Machine-learning estimates, not calculations

monoclinic hafnium oxide (space group P21/c), F interstitial next to a N interstitial by ML-predicted HSE06 => binding energy Eb (> 0 is attractive) for neutral pair from neutral constituents 2.26 eV